Output of a DFT surrogate (not calculations).

Hf<sub>2</sub>SnZn (Fm-3m, No. 225)
functional: ML-r2SCAN
B<sub>0</sub>: 120 GPa